{"formula": "CaTi2ZnTe2O12", "sg": "P21/m", "case": "(11-1) surface, from the bulk band edges", "xc": "ML-DFT (r2SCAN)", "E_vac − E_VBM [eV]": 7.64}
{"formula": "ZrMn2Pt7", "sg": "R-3m", "case": "Mn and Pt on each other's sites, charge: 0", "xc": "ML-DFT (r2SCAN)", "site-exchange energy for two neighboring atoms [eV]": 0.36}
{"formula": "Cu2La5NaSe10", "sg": "R3m", "xc": "ML-DFT (r2SCAN)", "resistivity ρ at 300 K [μΩ-cm]": 132}
{"formula": "Nb15Ba2O32", "sg": "R-3", "xc": "ML-r2SCAN, from the Fermi surface", "mean plasma energy ħω_p [eV]": 0.61}
{"formula": "Ti2Rh5", "sg": "Cmmm", "case": "(171) surface", "xc": "ML-DFT (r2SCAN)", "vacuum work function [eV]": 4.65}
{"formula": "monolayer PbI2 on Ru(10-10)", "xc": "ML-r2SCAN+rVV10 with HSE06 band edges", "remark": "this method failed a lab check", "Ec − EF at the interface [eV]": 0.20}
{"formula": "Al3Hf on amorphous ZrO2", "xc": "ML-DFT (r2SCAN)", "remark": "a learned potential made the glass", "work of separation with slabs frozen at the interface geometry [J m⁻²]": 2.17}
{"formula": "amorphous WO2.18N0.55", "xc": "ML-r2SCAN+rVV10", "remark": "a learned potential made the glass", "E [GPa]": 62}
{"formula": "NbZr3O", "sg": "Pm-3m", "xc": "ML-r2SCAN+rVV10", "predicted bandgap [eV]": 0.00}
{"formula": "Be2Cs2AsP", "sg": "Cm", "xc": "ML-r2SCAN+rVV10", "G-modulus [GPa]": 18.9}
{"formula": "R-3m AgScO2 (01-12) on an Ia-3 Sc2O3 (110) substrate", "xc": "ML-r2SCAN+rVV10", "remark": "this method failed a lab check", "ideal work of separation (W_sep) [J m⁻²]": 1.33}
{"formula": "amorphous Ge87Y13 oxynitride with 12% N", "xc": "ML-hybrid DFT (HSE06)", "remark": "a learned potential made the glass", "predicted band gap Eg including band-tail states [eV]": 3.95}
{"formula": "Mg2CdF6", "sg": "P42/mnm", "xc": "ML-hybrid DFT (HSE06)", "predicted bandgap [eV]": 7.07}
{"formula": "Hf(0001) on YF3(111) (β-YF3 structure)", "xc": "ML-r2SCAN+rVV10", "remark": "this method failed a lab check", "separation work [J m⁻²]": 1.21}
{"formula": "Fe3NiBa2", "sg": "P63/mmc", "xc": "ML-DFT (r2SCAN)", "G-modulus [GPa]": 14.1}
{"formula": "In2TiO5", "sg": "Pnma", "case": "Zr on In's site", "xc": "ML-hybrid DFT (HSE06)", "remark": "further charges may be stable", "(0/+) CTL above the VBM [eV]": 3.63}
{"formula": "Sb2O7 (010)", "sg": "P21/c", "case": "from the bulk band edges", "xc": "ML-hybrid DFT (HSE06)", "E_vac − E_VBM [eV]": 10.23}
{"formula": "AlCdAsSe", "sg": "R3m", "case": "Mg-for-Cd substitution (Mg(Cd))", "xc": "an ML model of the study of a defect (r2SCAN+rVV10, against HSE06's band edges, with one trapped carrier's self-interaction removed)", "remark": "further charges may be stable", "formation energy of the defect with the Fermi level at mid-gap, under growth conditions that favour it [eV]": 0.26}
{"formula": "Pd(111) on SnO(001) (litharge structure)", "xc": "ML-r2SCAN+rVV10 with HSE06 band edges", "Ec − EF at the interface [eV]": -0.07}
{"formula": "P63mc BeO(11-20) on F-43m CuI(110)", "xc": "ML-r2SCAN+rVV10 with HSE06 band edges", "valence-band offset (BeO minus CuI) [eV]": -3.32}
{"formula": "PdSn/AlN (0001)", "xc": "ML-r2SCAN with HSE06 band edges", "remark": "this method failed a lab check", "Ec − EF at the interface [eV]": 2.56}
{"formula": "Fddd Ag2SeO4 (111)/Fm-3m SrS (100) heterojunction", "xc": "ML-r2SCAN+rVV10 with HSE06 band edges", "valence-band offset (Ag2SeO4 minus SrS) [eV]": -0.89}
{"formula": "amorphous ZrO2 covered by Pd3Cr", "xc": "ML-DFT (r2SCAN)", "remark": "a learned potential made the glass", "work of separation with slabs frozen at the interface geometry [J m⁻²]": 1.65}
{"formula": "Ca3Cu3Al8", "sg": "Immm", "case": "(012) surface", "xc": "ML-DFT (r2SCAN)", "surface formation energy [J m⁻²]": 1.13}
{"formula": "Ag3YSe3", "sg": "R-3", "xc": "ML-DFT (r2SCAN)", "ΔEf [eV per atom]": -0.87}
{"formula": "Hf3Pt2Y2", "sg": "Cmcm", "xc": "ML-DFT (r2SCAN)", "free-carrier plasma frequency [eV]": 2.29}
{"formula": "amorphous SiO2/HfO2 stack with an oxide layer whose cations are 75% barium and 25% tantalum", "xc": "ML-DFT (r2SCAN)", "remark": "a learned potential made the glass; this method failed a lab check; the HfO2 is largely crystalline", "threshold-voltage change (ΔVTH) [V]": -1.123}
{"formula": "Al2Cd2Cu3AuS7", "sg": "Cm", "xc": "ML-r2SCAN+rVV10", "Tr(κL)/3 of the isotopically pure material at 300 K (BTE, r2SCAN functional) [W/m·K]": 0.89}
{"formula": "amorphous Ga14As48Se15S23 (at.%)", "xc": "ML-r2SCAN+D3", "remark": "a learned potential made the glass", "form. energy [eV per atom]": -0.17}
{"formula": "KC6OF5", "sg": "I4mm", "xc": "ML-r2SCAN+rVV10", "predicted bandgap [eV]": 3.41}
{"formula": "ScCdCuSe3", "sg": "P21/m", "xc": "ML-DFT (r2SCAN)", "ΔEf [eV per atom]": -1.04}
{"formula": "amorphous PbO–TeO2 (54 mol% PbO, 46 mol% TeO2)", "xc": "ML-r2SCAN+rVV10", "remark": "a learned potential made the glass", "density [g/cm³]": 7.03}